Predictions of a model fitted to DFT for real and hypothetical materials

Q: What does ML-r2SCAN+U give for BaNi$_{2}$(VO$_{4}$)$_{2}$ (R$\bar{3}$) (remark: without LO-TO splitting)?
A: The highest Γ-point phonon frequency is 933 cm⁻¹.

Q: What does ML-HSE06, on the structure from r2SCAN+rVV10 give for LiZr$_{2}$Rh$_{2}$AgSn$_{2}$ (R3m)?
A: The high-frequency dielectric constant (HSE06) is 18.

Task: estimate the ML-PBEsol result for Ta$_{3}$S$_{3}$C$_{5}$ (P6$_{3}$/mmc).
Answer: bulk elastic modulus 112 GPa

Task: estimate the ML-r²SCAN result for Zn$_{3}$Cu$_{2}$H (I4/mmm).
Answer: estimated VBM–CBM gap 0.0 eV

Q: What does ML-HSE06 give for Sr$_{3}$Ca$_{3}$HgO$_{7}$ (P2$_{1}$)?
A: The estimated VBM–CBM gap is 3.2 eV.

Q: What does ML-r2SCAN+U give for the (011) face of LiGdO$_{2}$ (Pnma) (from the bulk band edges)?
A: The VBM depth below vacuum is 5.0 eV.

Q: What does ML-r²SCAN give for Mo$_{0.54}$Ni$_{0.15}$Co$_{0.1}$B$_{0.21}$ glass (remark: a learned potential made the glass)?
A: The mass per unit volume is 9.2 g/cm3.

Task: estimate the ML-r2SCAN+U result for the As–Ca antisite pair in CaAs$_{3}$O$_{8}$ (P1) (charge: 0).
Answer: antisite pair formation energy (nearby sites) 2.1 eV